Machine-learning estimates, not calculations

compound & symmetry & system & theory & remark & result \\
\hline
4H-silicon carbide & - & As–Ba complex (As$_{Si}$–Ba$_{Si}$) & ML-HSE & shallow levels aren't counted & (0/−1) acceptor level above the valence band 1.52 eV \\
hexagonal gallium(III) nitride (GaN) & P6$_3$mc, no. 186 & diffusion of the P$_{Ga}$-V$_{Ga}$ complex, wurtzite, -1 charge state & surrogate HSE & - & migration barrier 3.81 eV \\
quartz (silicon dioxide) & P3$_2$21, no. 154 & Nb–S complex (Nb$_{Si}$–S$_{O}$) & estimated HSE & shallow levels aren't counted & (0/−1) acceptor level below the conduction band 1.99 eV \\
Al2O3 & C2/m & Te migration by the vacancy mechanism, θ-phase, on O's site, paired with a vacancy of O, charge 0 & ML-r²SCAN & - & migration barrier 4.26 eV \\
HfO2 & Pca21 & Sn on Hf's site next to Zr on Hf's site & surrogate HSE & - & binding energy (energy cost of separating the pair) for Sn$_{Hf}^{0}$ + Zr$_{Hf}^{0}$ -> (Sn$_{Hf}$-Zr$_{Hf}$)$^{0}$ 0 eV \\
2H-aluminum nitride & - & Ta–vacancy complex (Ta$_{Al}$–V$_{N}$) & surrogate HSE & shallow levels aren't counted & (+3/+2) triple donor level above the valence band 2.14 eV \\
zinc-blende CdTe & F-43m & Ba on Cd's site next to interstitial Na & ML-HSE & - & binding energy (energy cost of separating the pair) for Ba$_{Cd}^{0}$ + Na$_{i}^{+1}$ -> (Ba$_{Cd}$-Na$_{i}$)$^{+1}$ 0.11 eV \\
silicon-I & - & Fe–Cu complex (Fe$_{Si}$–Cu$_{i}$) & ML-estimated HSE & - & binding energy (energy cost of separating the pair) for neutral pair from neutral constituents 0.57 eV \\
B4 zinc(II) oxide & - & Mg–K complex (Mg$_{Zn}$–K$_{i}$) & estimated HSE & - & binding energy (energy cost of separating the pair) for neutral pair from neutral constituents 0.05 eV \\
cubic gallium antimonide & - & Mo–vacancy complex (Mo$_{Ga}$–V$_{Ga}$) & ML-predicted HSE & shallow levels aren't counted & (0/−1) acceptor level above the valence band 0.15 eV \\
baddeleyite (zirconium dioxide) & - & Si–Cu complex (Si$_{O}$–Cu$_{i}$) & surrogate HSE & shallow levels aren't counted & (+7/+5) transition level below the conduction band 3.04 eV \\
c-indium(III) oxide & - & Ca–I complex (Ca$_{In}$–I$_{O}$) & surrogate HSE & - & binding energy (energy cost of separating the pair) for Ca$_{In}^{-1}$ + I$_{O}^{+3}$ -> (Ca$_{In}$-I$_{O}$)$^{+2}$ 1.85 eV \\
monoclinic ordered Hf$_{0.5}$Zr$_{0.5}$O$_2$ & Pc, no. 7 & Al–Li complex (Al$_{Zr}$–Li$_{Zr}$), an ordered alloy & ML-predicted HSE & - & binding energy (energy cost of separating the pair) for Al$_{Zr}^{0}$ + Li$_{Zr}^{0}$ -> (Al$_{Zr}$-Li$_{Zr}$)$^{0}$ 1.4 eV \\
cubic ordered Si$_{0.5}$Ge$_{0.5}$ & F-43m, no. 216 & migration of the Co interstitial, ordered zinc-blende, +2 charge state & ML-estimated HSE & - & migration barrier 0.62 eV \\
cubic boron arsenide (BAs) & F-43m, no. 216 & diffusion of the Ti$_{B}$-V$_{B}$ complex, zinc-blende, -2 charge state & estimated r²SCAN & - & migration barrier 3.65 eV \\
monoclinic IGZO (InGaZnO$_4$) & P2/m, no. 10 & Ca–Mg complex (Ca$_{Ga}$–Mg$_{Zn}$), an ordered alloy & estimated HSE & - & binding energy (energy cost of separating the pair) for Fermi level in the middle of the gap -0.01 eV \\